Estimates, from a fitted model

Table. ML-estimated formation enthalpy [eV atom⁻¹].
lithium magnesium hydride (Li2MgH4) = -0.35
lithium fluoride (LiF4) = -1.21
sodium gallium sulfide (NaGaS2) = -1.18
copper iodide (CuI2) = -0.23
tantalum tungsten oxide (Ta2W2O9) = -2.59
Dy(HS)3 = -0.98
CaGa4 intermetallic = -0.36
Gd5P3 = -1.38